Estimated by a model fitted to DFT

compound, method, interface separation energy [J/m^2]
W(110) (Im-3m) on trigonal Ta2N(10-10), surrogate r2SCAN+rVV10, 4.49